Estimated by a model fitted to DFT

- RuAl₂(001) (Fddd) on top of SnO₂(100) (P4₂/mnm): estimated r2SCAN+rVV10 work of separation 2.6 J/m²